| formula | symmetry | case | method | remark | result |
|---|---|---|---|---|---|
| Y₆NiPd(010) surface | Pmc2₁, orthorhombic | - | ML-RPBE | - | energy of chlorine adsorption with the revised Perdew–Burke–Ernzerhof (RPBE) functional -3.14 eV |
| PrInO₂(OH)₂ | Cm, monoclinic | - | ML-r2SCAN+rVV10 | - | rigidity modulus 39.0 GPa |
| monoclinic V₂O₅ (001) with a cubic Nb₃Ge (100) overlayer | - | - | ML-r2SCAN+rVV10 with HSE06 band edges | this method failed a lab check | n-type SBH 0.23 eV |
| TiNbGe | P6̄2m, hexagonal | - | ML-DFT-PBEsol | - | rigidity modulus 82 GPa |
| NaLiSc₂Te₄ | Cccm, orthorhombic | - | ML-r2SCAN+rVV10 | - | hole effective mass m_p* 0.42 m0 |
| melt-quenched amorphous Se₀.₂₉P₀.₂₇Sb₀.₂₃Te₀.₂₁ | - | - | ML-r2SCAN with HSE06's shift | a learned potential made the glass; this method failed a lab check | predicted E_Tauc 0.96 eV |
| GdB₂ on a ZnTe (110) substrate | - | - | ML-r2SCAN with HSE06 band edges | this method failed a lab check; 4f levels left out | n-type SBH 0.88 eV |
| Pb2ZrTcO6 | P21/c | neutral Zr vacancy, Zr-rich | ML-DFT-r2SCAN | - | E_f 9.36 eV |
| Er₅Si₃ on a ZnO (0001) substrate | - | - | ML-DFT-r2SCAN | - | interfacial energy -5.07 J/m² |
| CoHf(PO₄)₂ | C2/m, monoclinic | - | ML-DFT-r2SCAN | - | total (electronic + ionic) dielectric constant 10.1 |
| InGa₃Co₂Te₈(0001) surface | P3̄, trigonal | - | ML-r2SCAN+rVV10 | - | specific surface energy 0.16 J/m² |
| melt-quenched amorphous Te₀.₈₅Ta₀.₁₅ | - | - | ML-DFT-r2SCAN | a learned potential made the glass | density ρ 6.28 g cm⁻³ |